| crystal | symmetry | method | result |
|---|---|---|---|
| Mn4AlSiC2 | No. 187 | ML-r²SCAN | plasma frequency 2.65 eV |
| MgCu2AsPd4Au8 | No. 15 | ML-r²SCAN | plasma frequency 4.68 eV |
| WAg3 | No. 59 | ML-r²SCAN | plasma frequency 4.89 eV |
| LiB6 | No. 166 | ML-r²SCAN | plasma energy in r2SCAN 3.75 eV |